A fitted model's guesses for possibly hypothetical materials (not simulated directly).

At the ML-r²SCAN+U and HSE06 level, monoclinic AuCrF₇ (P2₁, monoclinic) shows an optical permittivity ε_opt of 2.94.

At the ML-r²SCAN+rVV10 level, orthorhombic CsRbGa₂O₄ (Pbca, orthorhombic) shows an E_form of -2.06 eV per atom.

At the ML-DD-r²SCANH with spin-orbit coupling level, orthorhombic Na₂ReC₃ (Cmcm, orthorhombic) shows a predicted band gap E_g of 0.61 eV.

At the ML-r²SCAN+rVV10 level, monoclinic SiH₆N₈O₅ (P2₁/m, monoclinic) shows a compression modulus of 25.3 GPa.

At the ML-r²SCAN+rVV10 level, 2L-HfS₂ (remark: this method failed a lab check) shows a work of separation of 0.273 J m-2.

At the ML-DFT-r2SCAN level, monoclinic AgPaSiO₅ (C2/c, monoclinic) (temperature: 300) shows an average lattice thermal conductivity κ_L at 300 K without isotope scattering (Boltzmann transport equation, r2SCAN) of 1.53 W/(m·K).

At the ML-r²SCAN+U level, triclinic Y₃TaO₇ (P1, triclinic) (remark: without LO-TO splitting) shows a top zone-centre optical mode of 847 1/cm.

According to ML-DFT-r2SCAN, LiCaMoO4Cl (P21/m) has an effective hole mass of 5.5 m_e.

According to ML-DFT-r2SCAN, amorphous SiO₂/HfO₂ with a mixed-oxide dipole layer (75% Tl, 25% Sc) (remark: a learned potential made the glass; this method failed a lab check; the HfO2 is largely crystalline) has a Vth change of -1.001 V.

According to ML-DFT-r2SCAN, monoclinic CaMg₂In₈ (C2/m, monoclinic) has a compression modulus of 41.7 GPa.

According to ML-DFT-r2SCAN, Mn in Ir at 850 K has a GB segregation free energy of -0.14 eV.

At the ML model of a dielectric-dependent hybrid+SOC level, the Sr₀.₅Pb₀.₅Hf₀.₂₅Ge₀.₇₅O₃/YAlₓIn₁₋ₓO₃ (x = 0.75) heterojunction on Sr₀.₅Pb₀.₅Hf₀.₂₅Ge₀.₇₅O₃(001) (remark: this method failed a lab check) shows an electron barrier from the first layer into the second layer of 2.49 eV.